Learned estimates of DFT results for real and hypothetical materials:

A Sb-on-Te substitution (Sb_Te) in MgTe (magnesium telluride) [#186] was studied in ML-r2SCAN+rVV10 with HSE06 band edges (remark: further charges may be stable), where its transition level above valence band (+1/0) equals 0.68 eV.